Rough figures, taken from calculations and perturbed at random.

The valence band offset E$_v$(Sb$_2$S$_3$) − E$_v$(V$_2$Se$_9$) obtained with approximate r2SCAN+rVV10 with HSE06 band edges for Sb$_2$S$_3$(100) [Pnma]/V$_2$Se$_9$(110) [C2/c] is -0.16 eV.
In this work, the valence band offset E$_v$(Sr$_3$BiN) − E$_v$(SrMoO$_4$) for Sr$_3$BiN(100) [Pm$\bar{3}$m]/SrMoO$_4$(001) [I4$_1$/a] at the approximate r2SCAN+rVV10 with HSE06 band edges level is about 5.11 eV.
System: Si(100) [Fd$\bar{3}$m]/Ga$_2$O$_3$(100) [C2/m]; functional: approximate r2SCAN+rVV10 with HSE06 band edges; valence band offset E$_v$(Si) − E$_v$(Ga$_2$O$_3$): about 3.52 eV.
Applied to MoTe$_2$(0001) [P6$_3$/mmc]/SrV$_2$O$_6$(100) [Pnma], approximate r2SCAN+rVV10 with HSE06 band edges gives the valence band offset E$_v$(MoTe$_2$) − E$_v$(SrV$_2$O$_6$) as about 3.37 eV.
Result for SrTiO$_3$(100) [Pm$\bar{3}$m]/GaSb(100) [F$\bar{4}$3m], approximate r2SCAN+rVV10 with HSE06 band edges level, valence band offset E$_v$(SrTiO$_3$) − E$_v$(GaSb): -3.20 eV.
In the approximate r2SCAN+rVV10 with HSE06 band edges description of P21/c HfO2(10-1) on I41/a SrZnF4(101), the valence band offset E$_v$(HfO$_2$) − E$_v$(SrZnF$_4$) is 2.43 eV.
Approximate r2SCAN+rVV10 with HSE06 band edges predicts the valence band offset E$_v$(GeSe) − E$_v$(Mg$_4$Ta$_2$O$_9$) for Pnma GeSe(100) on P-3c1 Mg4Ta2O9(0001) to be 2.1 eV.
In approximate r2SCAN+rVV10 with HSE06 band edges, the valence band offset E$_v$(SrMg$_2$Sb$_2$) − E$_v$(SnO$_2$) associated with SrMg$_2$Sb$_2$(0001) [P$\bar{3}$m1]/SnO$_2$(100) [P4$_2$/mnm] is about 2.89 eV.
Property: valence band offset E$_v$(SnS) − E$_v$(Mg$_2$Ge); system: SnS(100) [Pnma]/Mg$_2$Ge(111) [Fm$\bar{3}$m]; approximate r2SCAN+rVV10 with HSE06 band edges value: about -0.93 eV.
